Neural-network predictions for real and hypothetical materials (not simulated directly)

La5InNi12GeB6 (P2/m) | ML-DFT (r2SCAN) | bulk modulus B: 131 GPa
hexagonal Sc₃InB₅ (P6̄m2) | ML-DFT (r2SCAN) | bulk modulus B: 142 GPa